# Surrogate-model predictions (not calculations)

## LiNbO3 (space group No. 148), substitutional nitrogen on the oxygen site (NO), in the growth limit that most favours this defect
ML-r2SCAN with HSE06 band edges results
remark: further charges may be stable
formation energy (EF = Eg/2): 2.18 eV

## BaLaPTe (space group No. 160)
ML-r2SCAN+rVV10 results
me*: 0.37 m_e

## MnO3Zr (space group No. 148), (0001)-oriented surface
an ML model of the study of adsorption in HSE06+D4 (starting from r2SCAN's structures) results
adsorption energy E_ads of CO calculated using HSE06 with the D4 dispersion correction: -0.39 eV

## Pd20Si6Th3 (space group No. 225)
ML-r²SCAN results
predicted energy gap: 0.00 eV

## ZnO-SnO2-WO3-Al2O3 glass (molar ratio 78.8:14.1:6.1:1)
ML-r²SCAN results
remark: a learned potential made the glass
DC dielectric constant: 14.3

## O2SSc2 (space group No. 164)
an ML model of an optimally tuned hybrid with spin-orbit coupling results
predicted energy gap: 3.72 eV

## crystalline Nb3HfC4/a-ZrO2 gate stack
ML-r²SCAN results
remark: a learned potential made the glass
unrelaxed W_sep: 1.91 J/m2

## AmBa2NbO6 (space group No. 14), barium-on-americium antisite defect (BaAm)
ML-r2SCAN with HSE06 band edges results
remark: further charges may be stable
charge-state transition level (1-/0) referenced to the VBM: 0.69 eV